{"compound": "Bi2VTe5", "space_group": "P-1", "method": "ML-r²SCAN+rVV10", "predicted band-gap energy [eV]": 0.00}
{"compound": "C8H6O6Ba", "space_group": "P-1", "method": "ML-r²SCAN+rVV10", "predicted band-gap energy [eV]": 3.90}
{"compound": "RhPt2Zn", "space_group": "Cmmm", "method": "ML-r²SCAN", "predicted band-gap energy [eV]": 0.00}
{"compound": "Tl4ZrS4", "space_group": "P-421c", "method": "ML-r²SCAN", "predicted band-gap energy [eV]": 2.31}